MgHfN₂ in I4₁/amd, iron substituting for hafnium by an ML model of the study of a defect (r2SCAN, against HSE06's band edges) (remark: further charges may be stable) -> defect formation enthalpy at mid-gap EF under the growth conditions most favourable to the defect 2.4 eV
Al₈SbAs₇ in F-43m, magnesium substituting for aluminum by an ML model of the study of a defect (r2SCAN, against HSE06's band edges, with one trapped carrier's self-interaction removed) (remark: further charges may be stable) -> defect formation enthalpy at mid-gap EF under the growth conditions most favourable to the defect 0.8 eV
dysprosium(III) oxide in C2/m, calcium substituting for dysprosium, in the growth that favours it most by ML-r2SCAN with HSE06 band edges (remark: further charges may be stable) -> defect formation energy with EF halfway between the VBM and CBM -0.4 eV
zinc diphosphide in P2₁/c, silicon substituting for phosphorus by an ML model of the study of a defect (r2SCAN, against HSE06's band edges) (remark: further charges may be stable) -> defect formation enthalpy at mid-gap EF under the growth conditions most favourable to the defect 1.3 eV
Ba₃Al₁₂S₂₀ in Pmn2₁, silver interstitial defect by an ML model of the study of a defect (r2SCAN+rVV10, against HSE06's band edges) (remark: further charges may be stable) -> defect formation enthalpy at mid-gap EF under the growth conditions most favourable to the defect 0.8 eV
AgCuHgSnTe₄ in I-4, sulfur interstitial defect by an ML model of the study of a defect (r2SCAN, against HSE06's band edges) (remark: further charges may be stable) -> defect formation enthalpy at mid-gap EF under the growth conditions most favourable to the defect 1.6 eV
CaGe4O9 in C2, Ca on Ge's site, in the growth that favours it most by ML-r2SCAN with HSE06 band edges (remark: further charges may be stable) -> defect formation energy with EF halfway between the VBM and CBM 4.1 eV
Hg₂CdTe₂S in P-1, bromine interstitial defect by an ML model of the study of a defect (r2SCAN+rVV10, against HSE06's band edges) (remark: further charges may be stable) -> defect formation enthalpy at mid-gap EF under the growth conditions most favourable to the defect 1.2 eV
PrNdF6 in Pmc21, O on F's site, in the growth that favours it most by ML-r2SCAN with HSE06 band edges (remark: further charges may be stable) -> defect formation energy with EF halfway between the VBM and CBM 0.8 eV
Ga2Se3 in Cc, Mg on Ga's site, in the growth that favours it most by ML-r2SCAN with HSE06 band edges (remark: further charges may be stable) -> defect formation energy with EF halfway between the VBM and CBM 0.3 eV
GeSiO₄ in P3₁21, fluorine interstitial defect by an ML model of the study of a defect (r2SCAN, against HSE06's band edges) (remark: further charges may be stable) -> defect formation enthalpy at mid-gap EF under the growth conditions most favourable to the defect 2.2 eV
Ca3(BO3)As in P63/mmc, O on As's site, in the growth that favours it most by ML-r2SCAN with HSE06 band edges (remark: further charges may be stable) -> defect formation energy with EF halfway between the VBM and CBM 2.3 eV
P2Se2O9 in Cc, Se vacancy, in the growth that favours it most by ML-r2SCAN with HSE06 band edges (remark: further charges may be stable) -> defect formation energy with EF halfway between the VBM and CBM 2.9 eV
CuVO₃ in R-3, tungsten substituting for vanadium by an ML model of the study of a defect (r2SCAN, against HSE06's band edges) (remark: further charges may be stable) -> defect formation enthalpy at mid-gap EF under the growth conditions most favourable to the defect 0.6 eV
CaZnTe2O7 in Ama2, Ca vacancy, in the growth that favours it most by ML-r2SCAN with HSE06 band edges (remark: further charges may be stable) -> defect formation energy with EF halfway between the VBM and CBM 2.9 eV
dimagnesium silicate in Cmc2₁, boron substituting for silicon, in the growth that favours it most by ML-r2SCAN with HSE06 band edges (remark: further charges may be stable) -> defect formation energy with EF halfway between the VBM and CBM 0.7 eV